NiSb2As2Pd3 [P-1, No. 2]
functional: ML-r2SCAN meta-GGA
ΔHf: -0.3 eV/atom

ZrCr6Rh [Pm-3, No. 200]
functional: ML-r2SCAN meta-GGA
ΔHf: 0.1 eV/atom

LaTaIr6 [R3, No. 146]
functional: ML-r2SCAN meta-GGA
ΔHf: -0.5 eV/atom

ordered La2Sn0.5Ge0.5N [P-6m2, No. 187]
functional: ML-r2SCAN meta-GGA
ΔHf: -1.1 eV/atom

Ca2CoPd3Mn4 [P-4m2, No. 115]
functional: ML-r2SCAN meta-GGA
ΔHf: -0.3 eV/atom

La3Hf4 [Cmcm, No. 63]
functional: ML-r²SCAN+rVV10
ΔHf: 0.1 eV/atom

Cs8K7RbPd8S16 [Pmc21]
functional: ML-r²SCAN+rVV10
ΔHf: -1.1 eV/atom

K3Ag3P2 [R-3m, No. 166]
functional: ML-r²SCAN+rVV10
ΔHf: -0.4 eV/atom